crystal & space group & system & functional & remark & charge-state 0 formation energy (E$_F$ at the VB maximum) [eV] \\
\hline
BeZn$_3$O$_4$ & Pmn2$_1$, no. 31 & Zn-site Gd (GdZn), at the defect's most favorable μ limit & ML-r²SCAN with HSE06 band edges & further charges may be stable & 1.8 \\
ordered Mg$_{0.5}$Hg$_{0.25}$Zn$_{0.25}$S & I-42m, no. 121 & antisite Zn on the Mg sublattice (ZnMg), at the defect's most favorable μ limit & ML-r²SCAN with HSE06 band edges & further charges may be stable & 0.0 \\
Na3LiW4Mo2Se8 & P-1 & Tc on Mo's site, in the growth that favours it most & ML-r²SCAN+rVV10 with HSE06 band edges & further charges may be stable & 0.9 \\
Lu$_3$DyBa$_2$O$_8$ & P4$_2$/m, no. 84 & antisite Dy on the Ba sublattice (DyBa), at the defect's most favorable μ limit & ML-r²SCAN with HSE06 band edges & further charges may be stable & 1.8 \\
SnCdCu$_2$S$_4$ & I-42m, no. 121 & Cd-site In (InCd), at the defect's most favorable μ limit & ML-r²SCAN with HSE06 band edges & further charges may be stable & 0.7 \\
Sc$_2$BeSiO$_6$ & P2$_1$/c, no. 14 & O-site Cl (ClO), at the defect's most favorable μ limit & ML-r²SCAN with HSE06 band edges & further charges may be stable & 4.5 \\
ordered Al$_{0.75}$Ga$_{0.25}$P & P-43m, no. 215 & Ga vacancy (VGa), at the defect's most favorable μ limit & ML-r²SCAN with HSE06 band edges & further charges may be stable & 4.0 \\
BiSbTe$_3$ & R3m, no. 160 & Sb-site Sn (SnSb), at the defect's most favorable μ limit & ML-r²SCAN+rVV10 with HSE06 band edges & further charges may be stable & 0.2 \\
As$_2$TeS$_2$ & Cm, no. 8 & S-site N (NS), at the defect's most favorable μ limit & ML-r²SCAN+rVV10 with HSE06 band edges & further charges may be stable & 3.0 \\
Sr$_4$SbPO & I4mm, no. 107 & Sb vacancy (VSb), at the defect's most favorable μ limit & ML-r²SCAN+rVV10 with HSE06 band edges & further charges may be stable & 1.2 \\
ZrV2O7 & Pa-3 & Cl on O's site, in the growth that favours it most & ML-r²SCAN with HSE06 band edges & further charges may be stable & 1.2 \\
RhYSr$_3$O$_6$ & R-3c, no. 167 & O-site Bi (BiO), at the defect's most favorable μ limit & ML-r²SCAN with HSE06 band edges & further charges may be stable & 4.8 \\